Output of a DFT surrogate for known or invented materials

Formula  Space group  System  Functional  Remark  Result
monoclinic K2Zn5P4  P2, #3  O-on-P substitution  an ML model of the study of a defect (r²SCAN, against HSE06's band edges)  further charges may be stable  ΔH_f of the defect at E_F = E_VBM + E_g/2 in its most favorable growth limit 1.64 eV
tetragonal Cr8Co  I4/mmm, #139  -  ML-r2SCAN  -  estimated energy gap 0.00 eV
tetragonal YCu9Si2  I4/mmm, #139  -  ML-r2SCAN  -  estimated energy gap 0.00 eV
Al4Ge3O12  C2/m  -  ML-r²SCANh  without LO-TO splitting  highest phonon wavenumber at q = 0 (without LO–TO splitting) 925 1/cm
junction between In0.3125Al0.6875As0.0625P0.9375 and GaAs1−xPx (x = 0.0625) on a (001) GaP substrate  -  -  ML-HSE06 + SOC  this method failed a lab check  conduction band discontinuity ΔE_c (positive if higher in GaAs0.9375P0.0625) 0.41 eV
tetragonal ordered Ga0.5Al0.5P  P-4m2, #115  (112) surface plane  ML-r2SCAN  -  γ_surf 0.98 J m-2
CrSi3/a-HfO2 interface  -  -  ML-r2SCAN  a learned potential made the glass; this method failed a lab check  effective gate work function φ_m,eff 3.84 eV
melt-quenched amorphous Ga2O3-GeO2-SnO2 (molar ratio 46:42.3:11.7)  -  -  ML-r²SCAN+rVV10  a learned potential made the glass  density ρ 5.08 g cm⁻³
orthorhombic TbGaIn  Pmmm, #47  -  ML-r2SCAN  -  electrical resistivity at 300 K 25.5 uOhm cm
pyrite-type copper ditelluride  -  (100) surface plane  ML-r2SCAN  -  γ_surf 0.20 J m-2
Mg9Ge3Te2Se10  C2  -  ML-r2SCAN  -  average lattice thermal conductivity κ_L at 300 K without isotope scattering (Boltzmann transport equation, r2SCAN) 2.76 W/mK
amorphous Co56B44  -  -  ML-r2SCAN  a learned potential made the glass  E_form -0.05 eV atom⁻¹
tetragonal Mg5PtSr4  P4/mmm, #123  -  ML-r2SCAN  -  bulk modulus K 26.7 GPa
Cd6SiSn21O50  P-31m  (2-1-11) surface  ML-r2SCAN  -  γ_surf 1.10 J m-2
CuZn(110)/MoO2(100)  -  -  ML-r²SCAN+rVV10  this method failed a lab check  W_sep 1.25 J m-2
Fm-3m NaH(100) on P4mm BaTiO3(100)  -  -  ML-r²SCAN+rVV10  this method failed a lab check  W_sep 1.36 J m-2
amorphous Al61Ge19In11As9 oxide  -  -  ML-r²SCAN+rVV10  a learned potential made the glass  density ρ 4.08 g cm⁻³
tetragonal Y2InSe2  I4/mmm, #139  (101) surface plane  ML-r2SCAN  -  γ_surf 0.61 J m-2
AuMo/a-HfO2 interface, with 7 O/nm² at the interface  -  -  ML-r2SCAN  a learned potential made the glass  unrelaxed work of separation 2.82 J m-2
orthorhombic Sc3Fe4Si4  Immm, #71  (114) surface plane  ML-r2SCAN  -  WF 4.06 eV
Ba3Be2FeSi3Au2  I4/mmm  (104) surface  ML-r2SCAN  -  WF 3.01 eV
monoclinic ordered Sc4Rh2Se1.5S7.5  Cm, #8  -  ML-r2SCAN  -  high-frequency dielectric constant ε_∞ (r2SCAN) 10.2
CaSe  Fm-3m  N on Se's site  ML-HSE06  further charges may be stable  acceptor ionization energy (0/1-) 0.93 eV
melt-quenched amorphous SiO2-Al2O3-ZrO2 (molar ratio 80.6:7.5:11.8)  -  -  ML-r2SCAN  a learned potential made the glass  total dielectric constant (electronic + ionic) 5.01